crystal, functional, remark, band offset VBM(In0.4375Ga0.5625As0.1875P0.8125) − VBM(In0.0625Al0.9375Sb) [eV]
junction between In0.4375Ga0.5625As0.1875P0.8125 and In0.0625Al0.9375Sb grown on GaSb(001), ML-HSE06 + spin-orbit coupling, this method failed a lab check, -0.2